{"compound": "Ga₄Y₂Sr₆O₁₅", "space_group": "P2/c", "method": "ML-r²SCAN", "static εr": 17.1}
{"compound": "AlSbO₄", "space_group": "Pbcn", "method": "ML-r²SCAN", "static εr": 11.6}
{"compound": "NiCa₄O₆", "space_group": "R3̄c", "method": "ML-r2SCAN+U", "static εr": 15.1}
{"compound": "Y₃Rb₂BO₄N₂", "space_group": "P6₃/mmc", "method": "ML-r2SCAN, with HSE06's ε∞", "static εr": 12.0}
{"compound": "ordered Rb₁.₅K₁.₅Bi", "space_group": "P3m1", "method": "ML-r²SCAN", "static εr": 13.4}
{"compound": "BaLiSb", "space_group": "P63/mmc", "method": "ML-r2SCAN and r2SCAN+rVV10", "static εr": 17.5}
{"compound": "RhBO₃", "space_group": "P6₃22", "method": "ML-r²SCAN", "static εr": 9.1}
{"compound": "ThTi2O6", "space_group": "C2/c", "method": "ML-HSE06", "static εr": 32.6}